Estimates, from a fitted model

In neodymium chromium antimonide (NdCrSb3) the ML-estimated compression modulus is 68 GPa at room temperature.

In Co0.25W0.75 intermetallic (No. 229) the ML-estimated compression modulus is 316 GPa at room temperature.

In ytterbium iron selenide (Yb0.051Fe0.969Se) the ML-estimated compression modulus is 36.8 GPa at room temperature.

In barium rhenium oxide (Ba2Re2O7) the ML-estimated compression modulus is 161 GPa at room temperature.

In Ce2Si3O10 the ML-estimated compression modulus is 146 GPa at room temperature.

In F the ML-estimated compression modulus is 4.14 GPa at room temperature.

In barium yttrium magnesium oxide (Ba2YMg3O7) the ML-estimated compression modulus is 99 GPa at room temperature.

In barium lanthanum iron oxide (BaLa2Fe2O7) the ML-estimated compression modulus is 145 GPa at room temperature.

In molybdenum tungsten carbide (Mo0.1W0.9C1.007) the ML-estimated compression modulus is 415 GPa at room temperature.